Ga0.125In0.875As/Al0.625Ga0.375As0.625Sb0.375 heterostructure grown on GaAs(001) | ML-HSE06 + SOC (remark: this method failed a lab check) | hole barrier from the first layer into the second 0.0 eV
trigonal Pr5GdO8 [P3m1, #156] | ML-DFT-r2SCAN | formation energy -3.4 eV per atom